Surrogate-model predictions

4H-carborundum, O–Co complex (O_i–Co_i) / ML-DFT-HSE06 (remark: shallow levels aren't counted) / trap level E_t − E_v (+2/+1) 0.64 eV
monoclinic hafnium dioxide, Ni–In complex (Ni_i–In_Hf) / ML-predicted DFT-HSE06 (remark: shallow levels aren't counted) / trap level E_t − E_v (+1/0) 2.51 eV
alpha-aluminium oxide, W–N complex (WAl–NO) / ML-predicted DFT-HSE06 (remark: shallow levels aren't counted) / trap level E_t − E_v (+2/+1) 2.99 eV
beta-gallia, vacancy–C complex (VGa–CO) / ML-predicted DFT-HSE06 (remark: shallow levels aren't counted) / trap level E_t − E_v (+5/+4) 1.5 eV
wurtzite gallium(III) nitride in P63mc, no. 186, Zr–Nb complex (ZrGa–NbGa) / ML-DFT-HSE06 (remark: shallow levels aren't counted) / trap level E_t − E_v (+3/+2) 1.57 eV
monoclinic ZrO2 in P21/c, Hf on Zr's site next to interstitial Mn / ML-estimated DFT-HSE06 (remark: shallow levels aren't counted) / trap level E_t − E_v (+2/+1) 2.72 eV
diamond cubic elemental silicon in Fd-3m, no. 227, vanadium interstitial next to the Ni interstitial / surrogate DFT-HSE06 (remark: shallow levels aren't counted) / trap level E_t − E_v (+2/+1) 0.29 eV